Within ML-r2SCAN meta-GGA, CaMg₂Cu₃ (space group P4/mmm) is found to have a bulk modulus K of 57 GPa.

Within ML-r²SCAN+rVV10, the 1L BiOI/Sc(0001) interface is found to have a rigid work of separation of 1.2 J/m2.

Within ML-r2SCAN meta-GGA, O in Al at 450 K is found to have a ΔG_seg (bulk → GB) of -0.4 eV.

Within ML-r2SCAN meta-GGA, the (110) face of Sr₂PdO₄ (space group Pbam) is found to have an IP of 2.5 eV.

CaBeGa₂P₄ (space group Imm2) was studied in ML-r²SCAN+rVV10, where its enthalpy of formation equals -0.6 eV per atom.

Within ML-r2SCAN meta-GGA, La₃Gd₃Al₂Ga₄O₁₈ (space group Cm) is found to have a modulus of rigidity of 92 GPa.

Within ML-r2SCAN meta-GGA, CaSnGeSO₆ (space group C2/m) is found to have a static εr of 19.

a monoclinic TaS₃(10-2) contact on orthorhombic Sr₃GeO(100) was studied in ML-r²SCAN+rVV10 with HSE06 band edges (remark: this method failed a lab check), where its ΦBn equals 0.8 eV.

Within ML-r2SCAN meta-GGA, RhPtGa₂ (space group Cmcm) is found to have a modulus of rigidity of 53 GPa.

a cubic LaN(100)/orthorhombic Zn₂SnO₄(001) [spinel (100)] junction was studied in ML-r²SCAN+rVV10 (remark: this method failed a lab check), where its work of separation equals 1.9 J/m2.

Within ML-r²SCAN+rVV10, the NiSi(011) (MnP type)/Pt₃Sn(111) interface (remark: this method failed a lab check) is found to have a work of separation of 3.2 J/m2.

The (02-21) face of SrZnO₂ (strontium zinc oxide) (space group P3₁21) was studied in ML-r2SCAN meta-GGA, where its γ_surf equals 1.1 J/m2.

Within ML-r²SCAN+rVV10, the (100) surface of Cd2GeSiAs4 (space group I-4) is found to have a γ_surf of 0.9 J/m2.

The (001) face of Mg₄Ti₉VCuN₁₂ (space group I-4m2) was studied in ML-r2SCAN meta-GGA, where its work function φ equals 3.0 eV.

the cubic ScPdSb(110)/hexagonal WSe₂(0001) interface was studied in ML-r²SCAN+rVV10 with HSE06 band edges, where its valence-band offset (ScPdSb minus WSe₂) equals 1.1 eV.

Within ML-r²SCAN+rVV10 with HSE06 band edges, a cubic ZrB₁₂(100) contact on tetragonal CaMoO₄(001) (remark: this method failed a lab check) is found to have a ΦBn of 0.4 eV.

P-3m1 SnSe2(0001) on I41/amd ScVO4(101) was studied in ML-r²SCAN+rVV10 (remark: this method failed a lab check), where its work of separation equals 0.3 J/m2.

Within ML-r²SCAN with hybrid band edges, Sc₀.₈Hf₀.₂O₀.₉₇N₀.₄₂ in contact with 1L WSe₂ (remark: a learned potential made the glass; this method failed a lab check) is found to have a conduction-band offset (Sc₀.₈Hf₀.₂O₀.₉₇N₀.₄₂ minus WSe₂) of 1.7 eV.

Within ML-r²SCAN+U+rVV10, Sb₃SCl₇ (space group Cm) is found to have an estimated bandgap of 2.7 eV.

bilayer IrFe2Se3 was studied in ML-r²SCAN+rVV10 (remark: this method failed a lab check), where its work of separation equals 0.35 J/m2.

K in Mo at 600 K was studied in ML-r2SCAN meta-GGA, where its ΔG_seg (bulk → GB) equals -2.3 eV.

a ScRh₃ contact on H-terminated diamond(111) was studied in ML-r²SCAN with HSE06 band edges (remark: this method failed a lab check), where its ΦBn equals 4.2 eV.

The (0001) face of ZrHf₂C (space group P-3) was studied in ML-RPBE, where its E_ads(H) from RPBE equals -1.2 eV.

Within ML-r²SCAN+rVV10 with HSE06 band edges, a cubic Ca(111) contact on trigonal Ba₅Ta₄O₁₅(0001) (remark: this method failed a lab check) is found to have a ΦBn of 0.5 eV.